Surrogate-model predictions

- wurtzite GaN in P63mc, carbon on the gallium site next to a Na_i interstitial: estimated HSE06 binding energy, neutral complex from neutral partners 0.99 eV
- sinoite (Si2N2O), Ca in place of one Si atom paired with interstitial F: surrogate HSE06 binding energy when E_F lies at mid-gap -0.41 eV
- monoclinic ZrO2 in P21/c, Nb_Zr-Ti_Zr pair: estimated HSE06 (remark: shallow levels aren't counted) -1/-2 transition level relative to the CBM (downward) 0.55 eV
- zinc-blende ZnTe, O substituting for Te as a nearest neighbour of Hf occupying one Zn site: surrogate HSE06 binding energy (positive if they attract) (Fermi level at the conduction band's bottom) 0.62 eV
- zinc-blende ZnSe in F-43m, substitutional O on the Se sublattice paired with a Sn_Zn substitution: ML-predicted HSE06 binding energy for all-neutral constituents 0.67 eV
- anatase TiO2, P on Ti's site next to Y on Ti's site: ML-predicted HSE06 binding energy, neutral complex from neutral partners 3.06 eV
- bixbyite Sc2O3, complex of substitutional Te on the O sublattice and Zr on the Sc site: surrogate HSE06 binding energy for all-neutral constituents 0.54 eV
- monoclinic HfO2, Ta on the Hf site beside substitutional Mn on the Hf sublattice: surrogate HSE06 (remark: shallow levels aren't counted) E(+3/+2) − E_VBM 0.28 eV
- α-Al2O3, Na on Al's site next to Si on Al's site: ML-HSE06 (remark: shallow levels aren't counted) location of ε(-1/-3) above the valence band edge 7.71 eV
- A-La2O3, Hf on La's site next to interstitial Na: ML-predicted HSE06 binding energy (positive if they attract) (Hf_La(-1) + Na_i(+1) → Hf_La–Na_i(0)) 0.49 eV
- zinc-blende InP in F-43m, complex of Ga substituting for In and As at a site normally held by In at nearest-neighbour separation: ML-HSE06 binding energy (positive if they attract) (As_In(0) + Ga_In(0) → As_In–Ga_In(0)) 0.05 eV
- 4H-SiC in P6_3mc, interstitial K atom neighboring vanadium on the C site: ML-predicted HSE06 E_b for (vanadium_C-K_i)^{2+} formed from vanadium_C^{+} + K_i^{+} (positive if bound) 0.02 eV
- InGaZnO4 in P2/m, Ag substituting for Zn next to Ba in place of one Ga atom, an ordered alloy: ML-estimated HSE06 binding energy (positive if they attract) (Ag_Zn(0) + Ba_Ga(+1) → Ag_Zn–Ba_Ga(+1)) 0.32 eV
- Al5Y3O12 in #230, diffusion of interstitial vanadium, garnet, +2 charge state: ML-estimated r2SCAN meta-GGA migration barrier 1.2 eV
- ZrN in Fm-3m, Bi(Zr) diffusing via V(Zr), rock-salt: ML-predicted r2SCAN migration barrier 4.02 eV
- zinc-blende AlAs, +3 state of interstitial W: ML-estimated HSE06 activation energy for migration 1.82 eV